Machine-learning estimates, not calculations

* monoclinic zirconium oxide [P21/c, no. 14], Ge_{Zr}-P_{Zr} complex: estimated HSE06 complex binding energy for (Ge_{Zr}–P_{Zr})•• from Ge_{Zr}• + P_{Zr}• (positive = bound) 0.68 eV
* ferroelectric orthorhombic hafnium dioxide, Al_{Hf}-F_{i} complex: ML-HSE06 (remark: shallow levels aren't counted) transition level ε(0/-2) measured from the VBM 1.79 eV
* alpha-gallium(III) nitride, Zr_{Ga}-F_{i} complex: estimated HSE06 (remark: shallow levels aren't counted) transition level ε(+1/0) measured from the VBM 0.24 eV
* θ-Al2O3 [C2/m], Cd on Al's site next to Te on O's site: estimated HSE06 complex binding energy for neutral pair from neutral constituents (positive = bound) 1.96 eV
* hexagonal germanium oxide, Sc_{Ge}-Y_{Ge} complex: surrogate HSE06 complex binding energy for (Sc_{Ge}–Y_{Ge})• from Sc_{Ge}× + Y_{Ge}• (positive = bound) 1.66 eV
* monoclinic ordered Hf0.5Zr0.5O2 [Pc, no. 7], Ta_{Hf}-Ti_{Hf} complex, ordered mixed crystal: estimated HSE06 complex binding energy for neutral pair from neutral constituents (positive = bound) 1.22 eV
* 4H-carborundum, Be_{Si}-Ge_{C} complex: ML-predicted HSE06 complex binding energy for (Be_{Si}–Ge_{C})′ from Be_{Si}′ + Ge_{C}× (positive = bound) 1.47 eV
* beta-gallia, Cl_{O}-Na_{Ga} complex: ML-estimated HSE06 complex binding energy for neutral pair from neutral constituents (positive = bound) 4.06 eV
* h-boron nitride, B_{N}-La_{B} complex: ML-HSE06 complex binding energy for (B_{N}–La_{B})• from B_{N}× + La_{B}• (positive = bound) 2.83 eV
* α-quartz silicon dioxide, Nb_{Si}-Nb_{Si} complex: estimated HSE06 (remark: shallow levels aren't counted) transition level ε(+2/+1) measured from the VBM 3.23 eV